Estimated by a model fitted to DFT

ZrSiO4 (I41/amd), Sr on Zr's site next to Y on Zr's site by ML-hybrid DFT (HSE06) (remark: shallow levels aren't counted) -> transition level above valence band (0/-1) 0.55 eV
GaN, Y-In pair (Y_Ga–In_Ga) by surrogate hybrid DFT (HSE06) -> binding energy (positive if they attract) (between neutral defects) -0.05 eV
2H-MoS₂ (P6₃/mmc), C-Al pair (Cᵢ–Al_Mo) by ML-hybrid DFT (HSE06) -> binding energy (positive if they attract) (Al_Mo(-2) + C_i(+1) → Al_Mo–C_i(-1)) 2.87 eV
2H-WSe₂, Cl-B pair (Cl_Se–B_W) by estimated hybrid DFT (HSE06) (remark: shallow levels aren't counted) -> transition level above valence band (-1/-2) 0.75 eV
monoclinic ZrO₂, W-N pair (W_Zr–N_O) by ML-hybrid DFT (HSE06) -> binding energy (positive if they attract) (N_O(+4) + W_Zr(+2) → N_O–W_Zr(+6)) -1.2 eV
α-quartz GeO₂ (P3₁21), diffusion of interstitial Nb, charge state +3 by ML-estimated hybrid DFT (HSE06) -> migration barrier 1.56 eV
CdTe, Na-S pair (Naᵢ–S_Te) by ML-hybrid DFT (HSE06) -> binding energy (positive if they attract) (Fermi level at the valence band's top) 0.04 eV
ZnTe, diffusion of interstitial P, charge state +3 by ML-predicted DFT (r2SCAN) -> migration barrier 1.01 eV
4H-SiC (P63mc), O on C's site next to Zn on C's site by estimated hybrid DFT (HSE06) -> binding energy (positive if they attract) (O_C(+2) + Zn_C(-1) → O_C–Zn_C(+1)) 1.72 eV
beta-Ga₂O₃ (C2/m), W-W pair (W_Ga–W_Ga) by surrogate hybrid DFT (HSE06) (remark: shallow levels aren't counted) -> transition level above valence band (+2/+1) 3.1 eV
rutile TiO₂, H-Sr pair (Hᵢ–Sr_Ti) by ML-predicted hybrid DFT (HSE06) (remark: shallow levels aren't counted) -> transition level above valence band (-1/-2) 3.28 eV
bixbyite In₂O₃ (Ia3̄), Mg-Lu pair (Mg_In–Lu_In) by ML-predicted hybrid DFT (HSE06) -> binding energy (positive if they attract) (Fermi level at the host's own trapped hole's level) 0.2 eV